Surrogate-model predictions

ML-r2SCAN+rVV10 gives hexagonal niobium nitride (101̄1)/titanium digermanide (111) an ideal work of separation (W_sep) of 2.96 J/m². ML-r2SCAN+rVV10 gives zirconium carbide (100)/A15 tungsten(100) an ideal work of separation (W_sep) of 3.69 J/m². ML-r2SCAN+rVV10 gives magnesium(0001)/Ti₅Si₄(001) an ideal work of separation (W_sep) of 1.98 J/m². ML-r2SCAN+rVV10 gives Cmcm TiSi2(021) on Fm-3m HoN(100) (remark: this method failed a lab check: work of separation) an ideal work of separation (W_sep) of 1.76 J/m². ML-r2SCAN+rVV10 predicts that P42/mnm MgTa2O6(100) on Fm-3m NaI(100) has an ideal work of separation (W_sep) of 0.5 J/m². ML-r2SCAN+rVV10 gives barium carbonate (001)/Sr₃P₂O₈(0001) an ideal work of separation (W_sep) of 0.69 J/m². ML-r2SCAN+rVV10 predicts that V₃Ge(100)/tantalum diantimonide (101̄) has an ideal work of separation (W_sep) of 2.26 J/m². ML-r2SCAN+rVV10 predicts that Fd-3m YIr2(100) on P63/mmc Mg(0001) has an ideal work of separation (W_sep) of 2.81 J/m². ML-r2SCAN+rVV10 predicts that thallium chloride (100)/zinc aluminum selenide (001) has an ideal work of separation (W_sep) of 0.61 J/m². ML-r2SCAN+rVV10 gives Pd₃S(110)/beryllium fluoride (101̄1) (remark: this method failed a lab check: work of separation) an ideal work of separation (W_sep) of 0.54 J/m². ML-r2SCAN+rVV10 gives Ti₃B₄(001)/yttrium orthosilicate (101̄) (remark: this method failed a lab check: work of separation) an ideal work of separation (W_sep) of 1.65 J/m². ML-r2SCAN+rVV10 predicts that hafnium germanate (112) covered by ruthenium(0001) (remark: this method failed a lab check: a work of adhesion's change between two substrates) has a separation work of 2.12 J/m². ML-r2SCAN+rVV10 predicts that Pm-3m Ti3AlC(110) on Cmcm YSi(010) has an ideal work of separation (W_sep) of 3.28 J/m². ML-r2SCAN+rVV10 predicts that titanium monoboride (101)/copper dialuminide (101) has an ideal work of separation (W_sep) of 4.19 J/m². ML-r2SCAN+rVV10 gives Cmcm SrSn(010) on Fm-3m ThO2(111) (remark: this method failed a lab check: work of separation) an ideal work of separation (W_sep) of 0.61 J/m². ML-r2SCAN+rVV10 gives BiAlO₃(112̄0)/strontium oxide (100) an ideal work of separation (W_sep) of 1.23 J/m².